A dilute Ru solute in Al (Fm-3m) was studied in ML-DFT-r2SCAN, where its heat of solution from its element equals -1.84 eV.